ML estimates for possibly hypothetical materials

[ML-r²SCAN+rVV10] a-Si20.7Ge12.7O66.7 (remark: a learned potential made the glass): energy of formation = -2.5 eV atom⁻¹
[ML-r²SCAN+rVV10] a-Si24Hf9.3O66.7 (remark: a learned potential made the glass): energy of formation = -3.1 eV atom⁻¹